Approximate values from a learned model.

Formula	Method	Remark	Φ_Bn [eV]
Rh(111)/WSSe monolayer (Se side down) junction	ML-r2SCAN+rVV10 with HSE06 band edges	this method failed a lab check	1.14
Au(111)/PdSe2 monolayer junction	ML-r2SCAN+rVV10 with HSE06 band edges	this method failed a lab check	0.87